Surrogate-model predictions:

crystal; method; remark; formation energy [eV/atom]
amorphous Sc₂O₃-doped GeO₂ (2 mol% Sc₂O₃); ML-DFT (r2SCAN); a learned potential made the glass; -2.14